Approximate values from a learned model for real and hypothetical materials

[ML-r²SCAN with spin–orbit coupling] RbTlPdBr4 (P1, #1): spin-splitting parameter α of the valence band = 0.1062 eV Å
[ML-r²SCAN with spin–orbit coupling] Cs3KLaTl2Br9 (P21/c, #14): spin-splitting parameter α of the valence band = 0.0000 eV Å
[ML-r²SCAN with spin–orbit coupling] CuAsS2 (Pna21, #33): spin-splitting parameter α of the valence band = 0.0877 eV Å
[ML-r²SCAN with spin–orbit coupling] BaSr5As4 (P2/m, #10): spin-splitting parameter α of the valence band = 0.0000 eV Å
[ML-r²SCAN with spin–orbit coupling] TiGe7O16 (P2): spin-splitting parameter α of the valence band = 0.0523 eV Å
[ML-r²SCAN with spin–orbit coupling] TlTaSe4 (C2/c, #15): spin-splitting parameter α of the valence band = 0.0000 eV Å
[ML-r²SCAN with spin–orbit coupling] HgH6S10O4F4 (C2/c): spin-splitting parameter α of the valence band = 0.0000 eV Å
[ML-r²SCAN with spin–orbit coupling] BiRh(BO3)2 (C2/c): spin-splitting parameter α of the valence band = 0.0000 eV Å